compound & symmetry & functional & remark & result \\
\hline
triclinic Al3 B2 Mn4 Ni3 O16 & P$\bar{1}$ & ML-r²SCAN+U and HSE06 & - & electronic permittivity 4.08 \\
rhombohedral Ca1 O2 Ra1 & R$\bar{3}$m & ML-r²SCAN, quasi-harmonic to first order & - & mean linear thermal expansion at 300 K by r2SCAN 15.6 10⁻⁶/K \\
monoclinic C2 S3 Sc6 Se1 & C2/m & ML-r2SCAN & - & plasma frequency 3.46 eV \\
amorphous Ni69Cu18Ti13 & - & ML-r2SCAN & a learned potential made the glass & density 8.42 g/cm³ \\